Surrogate-model predictions

We ran ML-HSE06 on Nb on the Hf site beside a Be_Hf substitution in monoclinic HfO2 and found that its E_B (neutral) is 2.86 eV.

We ran surrogate HSE06 on a complex of vanadium at an interstitial site and a substitutional gallium impurity at the aluminum site in wurtzite aluminum nitride (remark: shallow levels aren't counted) and found that its E(3+/2+) - E_VBM is 1.55 eV.

When a complex of a F atom occupying an O site and Na on the Si site in hafnon (HfSiO4) is calculated with ML-predicted HSE06, the fixed-charge binding energy for F_O(+1) + Na_Si(0) → F_O–Na_Si(+1) is 1.74 eV.

When Cl at a site normally held by O paired with a vacant O site at nearest-neighbour distance in rock-salt MgO is calculated with ML-predicted HSE06 (remark: shallow levels aren't counted), the +3/+2 thermodynamic level (from VBM) is 2.3 eV.